Estimated by a model fitted to DFT

Calculations on the Ag_{C}–O_{i} center in 4H-SiC with ML-predicted hybrid DFT (HSE06) (remark: shallow levels aren't counted) yield an E(2-/3-) - E_VBM of 2.97 eV. With ML-estimated hybrid DFT (HSE06), we obtain for the V_{Hf}–Cr_{i} center in hafnium oxide HfO2 (space group Pca2_1, no. 29) (remark: shallow levels aren't counted) an E(3-/4-) - E_VBM of 5.07 eV. Calculations on the Hf_{Si}–Nb_{Si} center in beta-Si3N4 (space group P6_3/m, no. 176) with surrogate hybrid DFT (HSE06) (remark: shallow levels aren't counted) yield an E(0/-) - E_VBM of 3.91 eV. With ML-hybrid DFT (HSE06), we obtain for a zinc atom occupying a gallium lattice site paired with an interstitial vanadium atom in β-Ga2O3 (space group C2/m, no. 12) (remark: shallow levels aren't counted) an E(2+/+) - E_VBM of 2.48 eV. With ML-estimated hybrid DFT (HSE06), we obtain for the Cd_{Al}–Na_{i} center in alpha-Al2O3 (remark: shallow levels aren't counted) an E(0/2-) - E_VBM of 7.77 eV. With ML-hybrid DFT (HSE06), we obtain for the P_{Ge}–Li_{i} center in diamond-cubic Ge (space group Fd-3m, no. 227) (remark: shallow levels aren't counted) an E(2+/0) - E_VBM of 0.55 eV. With estimated hybrid DFT (HSE06), we obtain for the Re_{Ti}–Cl_{i} center in anatase (TiO2) (remark: shallow levels aren't counted) an E(4+/3+) - E_VBM of 2.47 eV. Calculations on Ba on Mo's site next to Zr on Mo's site in 2H-MoS2 (space group P63/mmc) with ML-predicted hybrid DFT (HSE06) (remark: shallow levels aren't counted) yield an E(0/-) - E_VBM of 0.16 eV.